Machine-learning estimates for possibly hypothetical materials (not calculations):

At the ML-r²SCAN level, amorphous Nb94Ti6 oxide (remark: a learned potential made the glass) shows an εs of 25.

At the ML-r²SCAN level, melt-quenched amorphous 64.8SiO2·11.7Al2O3·23.5TiO2 (remark: a learned potential made the glass) shows an εs of 6.1.

According to ML-r²SCAN, melt-quenched amorphous 58.2Al2O3·36.1SiO2·5.7La2O3 (remark: a learned potential made the glass) has an εs of 9.

At the ML-r²SCAN level, melt-quenched amorphous 45.9Al2O3·37.6La2O3·16.5SiO2 (remark: a learned potential made the glass) shows an εs of 15.

According to ML-r²SCAN, amorphous Zn73Ge17Al10 oxide (remark: a learned potential made the glass) has an εs of 11.

At the ML-r²SCAN level, melt-quenched amorphous 88.9SiO2·9.4Y2O3·1.7Al2O3 (remark: a learned potential made the glass) shows an εs of 5.7.

At the ML-r²SCAN level, amorphous Al93Zr7 oxide (remark: a learned potential made the glass) shows an εs of 9.

At the ML-r²SCAN level, melt-quenched amorphous As11Te37S52 (remark: a learned potential made the glass) shows an εs of 18.

According to ML-r²SCAN, amorphous Ge30Sn15S55 (remark: a learned potential made the glass) has an εs of 20.

According to ML-r²SCAN, melt-quenched amorphous 77.3TiO2·22.7Bi2O3 (remark: a learned potential made the glass) has an εs of 32.

At the ML-r²SCAN level, melt-quenched amorphous Nb0.93Mg0.07O1.772N0.416 (remark: a learned potential made the glass) shows an εs of 27.

According to ML-r²SCAN, melt-quenched amorphous 42.9Bi2O3·57.1SiO2 (remark: a learned potential made the glass) has an εs of 17.

At the ML-r²SCAN level, melt-quenched amorphous 45.3HfO2·44.2SiO2·10.5Ta2O5 (remark: a learned potential made the glass) shows an εs of 10.

According to ML-r²SCAN, melt-quenched amorphous As22Sb22Te18S38 (remark: a learned potential made the glass) has an εs of 21.

According to ML-r²SCAN, melt-quenched amorphous Si0.7Al0.2Zr0.1O0.872N0.685 (remark: a learned potential made the glass) has an εs of 8.

At the ML-r²SCAN level, amorphous Ag54Ge37Zr9 oxide (remark: a learned potential made the glass) shows an εs of 14.

At the ML-r²SCAN level, melt-quenched amorphous (ZrO2)0.89(HfO2)0.11 (remark: a learned potential made the glass) shows an εs of 24.

At the ML-r²SCAN level, amorphous La61Si20Al13Zr6 oxide (remark: a learned potential made the glass) shows an εs of 19.

At the ML-r²SCAN level, melt-quenched amorphous 55.3SnO2·27.7WO3·6.4In2O3·10.6SiO2 (remark: a learned potential made the glass) shows an εs of 13.

According to ML-r²SCAN, amorphous Sc94Te6 oxide (remark: a learned potential made the glass) has an εs of 20.

According to ML-r²SCAN, melt-quenched amorphous 73.5SiO2·24.5ZnO·2Al2O3 (remark: a learned potential made the glass) has an εs of 5.3.

At the ML-r²SCAN level, melt-quenched amorphous 57.3WO3·34.6SnO2·8.1In2O3 (remark: a learned potential made the glass) shows an εs of 12.

According to ML-r²SCAN, melt-quenched amorphous Sr33P31Te36 (remark: a learned potential made the glass) has an εs of 17.

According to ML-r²SCAN, melt-quenched amorphous 70.1SiO2·21.4Al2O3·8.4P2O5 (remark: a learned potential made the glass) has an εs of 4.6.

According to ML-r²SCAN, melt-quenched amorphous 82In2O3·18P2O5 (remark: a learned potential made the glass) has an εs of 14.

According to ML-r²SCAN, melt-quenched amorphous 55.8In2O3·21.2La2O3·14.2BaO·8.8SnO2 (remark: a learned potential made the glass) has an εs of 18.

At the ML-r²SCAN level, melt-quenched amorphous Ge8Sb40Te4Se48 (remark: a learned potential made the glass) shows an εs of 26.

According to ML-r²SCAN, amorphous La65Si35 oxynitride with 17% N (remark: a learned potential made the glass) has an εs of 20.

According to ML-r²SCAN, amorphous Ba42Te30Se28 (remark: a learned potential made the glass) has an εs of 17.

At the ML-r²SCAN level, melt-quenched amorphous 34.2Al2O3·25.5TeO2·24.2TiO2·16.1ZrO2 (remark: a learned potential made the glass) shows an εs of 15.

According to ML-r²SCAN, melt-quenched amorphous Mg32Ge34Te34 (remark: a learned potential made the glass) has an εs of 19.

According to ML-r²SCAN, amorphous B95Al5 oxynitride with 83% N (remark: a learned potential made the glass) has an εs of 5.9.